Learned estimates of DFT results for known or invented materials (not first-principles results):

[ML-DFT-r2SCAN] Sc on β-Ga2O3(001): interface energy = -6.56 J/m²
[ML-DFT-HSE06] UAgRbSe3 [Cmcm], (130)-oriented surface, from the bulk band edges: ionization potential = 5.03 eV
[ML-DFT-r2SCAN] RhCuFeGe [F-43m], (100)-oriented surface: surface energy = 1.66 J/m²
[ML-r²SCANh] Ti2BeCaO6 [P42mc] (remark: without LO-TO splitting): top optical phonon = 912 cm⁻¹
[ML-DFT-HSE06] BaGeAs2O8 [C2/m], interstitial O (remark: further charges may be stable): transition level above valence band (+1/0) = 1.89 eV
[ML-DFT-PBEsol] CoMn3Ge [P213]: resistivity at 300 K = 131 μΩ cm
[ML-DFT-r2SCAN] CdCu4Th [F-43m]: plasma frequency = 3.10 eV
[an ML model of the study of a defect (r²SCAN, against HSE06's band edges)] Zn3CdSe4 [P-43m], P at an interstitial site (remark: further charges may be stable): defect's formation energy in mid-gap, under the growth that favours it = 2.81 eV